Values estimated by a neural network for possibly hypothetical materials (not first-principles results)

When Sn18Zn7Ca22 (R3, rhombohedral) is calculated with ML-DFT-r2SCAN, the plasma frequency is 1.1 eV.
When Se2Pd2Rh4P (I4/mmm, tetragonal) is calculated with ML-DFT-r2SCAN, the plasma frequency is 3.7 eV.
When Ga13Nb5 (Cmmm, orthorhombic) is calculated with ML-DFT-r2SCAN, the plasma frequency is 2.6 eV.
When PtCa2S3 (Pmm2, orthorhombic) is calculated with ML-DFT-r2SCAN, the plasma frequency is 2.7 eV.
We ran ML-DFT-r2SCAN on Rh3AlCa2Ba8O5 (R-3, rhombohedral) and found that its plasma frequency is 1.6 eV.
When Bi2PC (R-3m, rhombohedral) is calculated with ML-r2SCAN+rVV10, the plasma frequency is 6.8 eV.
When Rh3Te8 (R-3) is calculated with ML-DFT-r2SCAN, the plasma frequency is 2.2 eV.
When AlPtCaSr (R3m, rhombohedral) is calculated with ML-r2SCAN+rVV10, the plasma frequency is 4.1 eV.
We ran ML-DFT-r2SCAN on AgRuSr2N (P4/mmm, tetragonal) and found that its plasma frequency is 4.5 eV.
We ran ML-DFT-r2SCAN on InCoSr5 (P4/ncc, tetragonal) and found that its plasma frequency is 1.7 eV.
We ran ML-DFT-r2SCAN on In2Ag2Mg (Pmmn, orthorhombic) and found that its plasma frequency is 6.6 eV.
When NdMn4Si2 (Cmmm) is calculated with ML-DFT-r2SCAN, the plasma frequency is 2.6 eV.
We ran ML-DFT-r2SCAN on Pt12Zn3Au (Cmmm) and found that its plasma frequency is 5.1 eV.
When V2CrO6 (P4_2/mnm, tetragonal) is calculated with ML-r2SCAN+U, the plasma frequency is 0.9 eV.
When Cu2CaSr2 (P4/mbm, tetragonal) is calculated with ML-DFT-r2SCAN, the plasma frequency is 2.9 eV.
When Y2Sc2CBi2 (I4/mmm) is calculated with ML-DFT-r2SCAN, the plasma energy in r2SCAN is 2.7 eV.